Surrogate-model predictions

Crystal	Space group	Case	Functional	Migration barrier [eV]
GeO2	No. 136	interstitial N diffusion, rutile, 3- charge state	surrogate r²SCAN	1.78